| Crystal | Functional | Remark | Result |
|---|---|---|---|
| YScO3(100) with an AlGaAs2(001) [zincblende (100)] overlayer, coincidence cell 2 | ML-r2SCAN+rVV10 with HSE06 band edges | - | valence band step from YScO3 to AlGaAs2 3.21 eV |
| R3c BaB2O4(11-20) on Pbcn AlTaO4(010) | ML-r2SCAN+rVV10 with HSE06 band edges | - | valence band step from AlTaO4 to BaB2O4 -0.74 eV |
| ZnO(0001)A with a MgSiAs2(001) overlayer | ML-r2SCAN+rVV10 with HSE06 band edges | - | valence band step from ZnO to MgSiAs2 1.89 eV |
| SrHfO3(010) with a RuAs2(010) overlayer | ML-r2SCAN+rVV10 with HSE06 band edges | - | valence band step from SrHfO3 to RuAs2 2.06 eV |
| AgSbF6(100) with a ZnSiAs2(100) overlayer | ML-r2SCAN+rVV10 with HSE06 band edges | - | valence band step from AgSbF6 to ZnSiAs2 2.33 eV |
| SrS(100) with a cubic CdS(110) overlayer | ML-r2SCAN+rVV10 with HSE06 band edges | - | valence band step from SrS to CdS 0.19 eV |
| MgF2(100) with a MoO3(100) overlayer | ML-r2SCAN+rVV10 with HSE06 band edges | - | valence band step from MgF2 to MoO3 1.56 eV |
| BaTe(100) with a tetragonal ZrO2(100) overlayer | ML-r2SCAN+rVV10 with HSE06 band edges | - | valence band step from BaTe to ZrO2 -2.85 eV |
| InGaAs2(001) [zincblende (100)] with a V2MoO8(010) overlayer | ML-r2SCAN+rVV10 with HSE06 band edges | - | valence band step from InGaAs2 to V2MoO8 -1.85 eV |
| FeGa3(001) with a CsF(110) overlayer | ML-r2SCAN+rVV10 with HSE06 band edges | - | valence band step from FeGa3 to CsF -4.60 eV |
| BaAgSb(10-10) with a TiO2(101) (I4_1/amd) overlayer | ML-r2SCAN+rVV10 with HSE06 band edges | - | valence band step from BaAgSb to TiO2 -3.83 eV |
| RbHoSe2(10-14) with an As2Te3(201) overlayer | ML-r2SCAN+rVV10 with HSE06 band edges | 4f levels left out | valence band step from RbHoSe2 to As2Te3 0.08 eV |
| CrCl3(0001) with a tetragonal ZrO2(100) overlayer | ML-r2SCAN+rVV10 with HSE06 band edges | - | valence band step from CrCl3 to ZrO2 1.66 eV |
| cubic CdSe(110) with a PbBrF(001) overlayer | ML-r2SCAN+rVV10 with HSE06 band edges | - | valence band step from CdSe to PbBrF -1.49 eV |
| Pnma CaTiO3(100) on R-3c InF3(10-14) | ML-r2SCAN+rVV10 with HSE06 band edges | - | valence band step from InF3 to CaTiO3 2.79 eV |
| Fm-3m Li2O(111) on Pna21 ZnGeN2(010) | ML-r2SCAN+rVV10 with HSE06 band edges | - | valence band step from ZnGeN2 to Li2O -1.01 eV |